Every entry in this file is a machine-learned estimate of what the listed functional would return, not a calculated or measured result. Some random noise has been added.

In the case of a layer of Be(0001) on a substrate of YB2(10-11) with H at a coverage of 0.44 ML sandwiched between them (remark: this method has passed no lab check, and failed one on pairs that react), the relaxed work of separation (cost per unit area of detaching the film, with the impurity on the more favourable face) from ML-r2SCAN+rVV10 is about 0.9 J m-2.
For the work of separation of Ti-terminated Ti2SC(0001) covered first with 6.9 atoms/nm² of B and then with Ag(001) (remark: this method has passed no lab check, and failed one on pairs that react), ML-r2SCAN+rVV10 yields 2.58 J m-2.
For the Ba(110)/TiC(110) interface with F at 14.2 atoms per nm² (remark: not checked against measurements), the relaxed work of separation (cost per unit area of detaching the film, with the impurity on the more favourable face) expected from ML-r²SCAN is 1.03 J m-2.
Estimated relaxed separation work (lower of the values for leaving the impurity on the film or on the substrate) for Ni2Si(210) covered first with N at an areal density of 8.9 nm^-2 and then with CuZn(110) (remark: not checked against measurements) (ML-r²SCAN): 1.9 J m-2.
Checked the ML-r2SCAN+rVV10 relaxed interfacial work of separation for Au(111) bonded to TiN(001) with 5.6 atoms/nm² of B in between (remark: this method has passed no lab check, and failed one on pairs that react) and got 2.5 J m-2.
The ML-r2SCAN+rVV10 result for the relaxed separation work (lower of the values for leaving the impurity on the film or on the substrate) of the Cu(001)/MgB2(10-11) interface with 1/2 ML of Cl (remark: this method has passed no lab check, and failed one on pairs that react) is about 0.5 J m-2.
For the La(111)/Al-terminated Ti3AlC2(0001) interface with 4.7 atoms/nm² of B (remark: this method has passed no lab check, and failed one on pairs that react), we find the ML-r2SCAN+rVV10 impurity-modified work of separation to be 2.19 J m-2.
With exchange and correlation described by ML-r²SCAN, the relaxed separation energy per unit area for W(110) in contact with ZrN(001) across an interface containing 9.5 atoms/nm² of C (remark: not checked against measurements) is 2.22 J m-2.
In ML-r²SCAN, the work of separation after relaxation associated with La(111) bonded to CaF2(110) with H at 8.0 atoms per nm² in between (remark: not checked against measurements) is 0.89 J m-2.
Checked the ML-r²SCAN interfacial work of separation for the Cu(111)/B-terminated NbB2(0001) stack with 10.7 H atoms per square nanometre between the layers (remark: not checked against measurements) and got about 0.87 J m-2.
Based on ML-r2SCAN+rVV10, the relaxed work of adhesion for Ag(111) in contact with MoSi2(001) across an interface containing 9.8 atoms of P per square nanometre (remark: this method has passed no lab check, and failed one on pairs that react) is estimated at 1.19 J m-2.
For reference, the ML-r2SCAN+rVV10 work of separation (relaxed separated slabs minus the joined interface, per unit area, with the impurity on its preferred side) for the Ga(010)/WSi-terminated W5Si3(110) boundary decorated with 1.1e15 Cl atoms per square centimetre (remark: this method has passed no lab check, and failed one on pairs that react) is 0.84 J m-2.
In this work, the relaxed adhesion energy (work per area to split the interface, minimized over which surface keeps the impurity) for Ba(110) bonded to MoC(10-10) with an amount of B equivalent to 0.83 ML in between (remark: not checked against measurements) at the ML-r²SCAN level is 2.6 J m-2.
When WO2(111) covered first with 3.6 atoms of Cl per square nanometre and then with Sb(0001) (remark: not checked against measurements) is treated with ML-r²SCAN, the film-substrate work of separation (including relaxation, with the impurity remaining on the surface where it is more stable) is 0.13 J m-2.
At the ML-r2SCAN+rVV10 level, the relaxed adhesion energy (work per area to split the interface, minimized over which surface keeps the impurity) for W(110) on Ta-terminated tungsten carbide-structured TaN(10-12) with N at 9.4 atoms per nm² between them (remark: this method has passed no lab check, and failed one on pairs that react) is 3.86 J m-2.
This section concerns Ta(110) bonded to C-terminated Ti3AlC(111) with 1.00 ML of N in between (remark: this method has passed no lab check, and failed one on pairs that react), whose relaxed adhesion energy (work per area to split the interface, minimized over which surface keeps the impurity) in ML-r2SCAN+rVV10 is about 3.77 J m-2.
With ML-r2SCAN+rVV10, the interfacial work of separation (both surfaces relaxed, impurity retained by the one that binds it more strongly) for the Ru(0001)/O-terminated PdCoO2(0001) junction incorporating an amount of O equivalent to 0.71 ML (remark: this method has passed no lab check, and failed one on pairs that react) is about 0.3 J m-2.
